Machine-learning estimates for real and hypothetical materials (not calculations):

ML-r²SCAN run on zirconium (Zr) (P6₃/mmc, hexagonal), dilute Zn dopant finished: heat of solution from its element = -0.14 eV